Q: What does ML-r²SCANh give for Al32CGe15Te16 [P-4]?
A: The predicted Eg is 1.66 eV.

Task: estimate the ML-DFT (r2SCAN) result for a (001)-oriented surface of Ag2CdO4 [I41/amd].
Answer: adsorption energy E_ads of H at the r2SCAN level -1.62 eV

Q: What does ML-DFT (r2SCAN) give for a (111)-oriented surface of AlNbPt5 [P4/mmm]?
A: The surface energy per unit area is 2.01 J/m².

Task: estimate the ML-r²SCAN+rVV10 result for BBrH4O2Se6 [C2/c].
Answer: hole mass 1.98 m₀

Task: estimate the ML-r²SCAN+rVV10 with HSE06 band edges result for the corundum-structured Al2O3(0001)/Rh(111) interface.
Answer: n-type Schottky barrier height 5.66 eV

Q: What does ML-DFT (r2SCAN) give for the (112) surface of Ca4Al3Ga3Ge2 [Cm]?
A: The electron work function is 3.73 eV.

Q: What does ML-hybrid DFT (HSE06) give for N on S's site in IrSbS [Pbca] (remark: further charges may be stable)?
A: The acceptor ionization energy (-/0) is 0.57 eV.

Task: estimate the ML-r²SCAN+rVV10 result for amorphous Sn35Ti27Nb20W18 oxide (remark: a learned potential made the glass).
Answer: formation energy per atom -2.46 eV atom⁻¹

Task: estimate the ML-DFT (r2SCAN) result for paired V-on-B and B-on-V antisites in BGe2V6 [P-62m] (charge: 0).
Answer: close anti-site pair energy 3.14 eV

Q: What does ML-DFT (r2SCAN) give for Cu3Pd3S8 [R-3m] (remark: without LO-TO splitting)?
A: The top zone-centre optical mode is 375 cm-1.

Task: estimate the ML-DFT (r2SCAN) result for a (010)-oriented surface of Cs2S2Zn [Ibam].
Answer: ionization potential 3.31 eV

Q: What does ML-DFT (r2SCAN) give for a Ru3Ir gate on a-ZrO2, with 4.5 interfacial O atoms per nm² (remark: a learned potential made the glass)?
A: The work per unit area to separate the interface without relaxation is 2.22 J/m².

Task: estimate the ML-DFT (r2SCAN) result for a (101)-oriented surface of AcBaRh [Pmmn].
Answer: electron work function 2.34 eV

Q: What does ML-r²SCAN+U+rVV10 give for Mg4O5Ti [C2/m]?
A: The formation enthalpy is -2.96 eV atom⁻¹.

Q: What does ML-DFT (r2SCAN) give for Mo2O8Pb2Pd [P-1]?
A: The hole mass is 2.46 m₀.

Task: estimate the ML-DFT (r2SCAN) result for a neutral Ta vacancy in Ta2Ga [P42/mnm] (Ta-rich).
Answer: E_form 2.56 eV

Q: What does ML-r²SCAN+rVV10 give for CuGaSe2(101) (I-42d) covered by FePd(001) (P4/mmm) (remark: this method failed a lab check)?
A: The W_sep is 2.08 J/m².

Task: estimate the ML-r²SCAN+rVV10 result for ZrSiO4(100) (I41/amd) covered by TiGe2(111) (Fddd) (remark: this method failed a lab check).
Answer: W_sep 0.62 J/m²

Q: What does ML-DFT (r2SCAN) give for a crystalline WYN2 gate on a-HfO2, with 7 interfacial O atoms per nm² (remark: a learned potential made the glass; this method failed a lab check)?
A: The EWF is 3.95 eV.

Task: estimate the ML model of the study of adsorption in HSE06+D4 (starting from r²SCAN's structures) result for a (001)-oriented surface of Al2O6SnZn [C2/c].
Answer: adsorption energy E_ads of H2O calculated using HSE06 with the D4 dispersion correction -1.27 eV

Task: estimate the ML-r²SCAN with HSE06's shift result for a-Al0.73Si0.27O0.284N0.9 (remark: a learned potential made the glass; this method failed a lab check).
Answer: predicted band gap energy by the Tauc method 4.34 eV

Q: What does ML-DD-RSH-CAM give for Hf substituting for La (Hf_La) in CuLa3Se7Sn [P63] (remark: further charges may be stable)?
A: The (0/+) charge transition level above the VBM is 2.03 eV.

Task: estimate the ML-DFT (r2SCAN) result for NiOTi3 [Cmcm] (remark: without LO-TO splitting).
Answer: top zone-centre optical mode 502 cm-1

Task: estimate the ML-r²SCAN+rVV10 with HSE06 band edges result for N on Bi's site in Sr2BiF [P21/c] (in the growth that favours it most) (remark: further charges may be stable).
Answer: formation energy with the Fermi level at midgap 2.17 eV

Q: What does ML-hybrid DFT (HSE06) give for amorphous 32.3Ta2O5–46.2SiO2–11.5Al2O3–10Sc2O3 (mol%) (remark: a learned potential made the glass)?
A: The predicted band gap Eg including band-tail states is 5.00 eV.

Task: estimate the ML-DFT (r2SCAN) result for Pt5Ga3 on c-BN(110).
Answer: interface energy per unit area 3.56 J/m²

Task: estimate the ML-r²SCAN+U result for As4FeS12 [P-1].
Answer: hole mass 3.7 m₀

Task: estimate the ML model of a learned potential result for amorphous 93SiO2–7Y2O3 (mol%).
Answer: ρ_mass 2.52 g/cm3

Task: estimate the ML-DFT (PBEsol) result for a (110)-oriented surface of Ni2O4Te [I4/mmm].
Answer: electron work function 4.91 eV

Task: estimate the ML-r²SCANh result for Ba3O9Sb2Zn [P-3m1].
Answer: predicted Eg 1.84 eV

Task: estimate the ML-r²SCAN+rVV10 result for amorphous 29.8B2O3–48.2MgO–12.1Al2O3–9.9SiO2 (mol%) (remark: a learned potential made the glass).
Answer: formation energy per atom -2.85 eV atom⁻¹

Q: What does ML-DFT (r2SCAN) give for Be3Ir5Pd3Rh5Si4 [Cm]?
A: The rigidity modulus is 94 GPa.